Predictions of a model fitted to DFT.

When VRu₅Nb₆ in Immm is calculated with ML-DFT-r2SCAN, the formation energy with SOC is -0.29 eV atom⁻¹.